Surrogate-model predictions

film of ScGe2(021) (Cmcm) on LiGa(111) (Fd-3m) / ML-predicted r2SCAN+rVV10 / interfacial work of separation: 1.36 J m-2
film of SrHg(111) (Pm-3m) on MgAl2O4(111) (Fd-3m) / ML-predicted r2SCAN+rVV10 (remark: this method failed a lab check: work of separation) / interfacial work of separation: 2.59 J m-2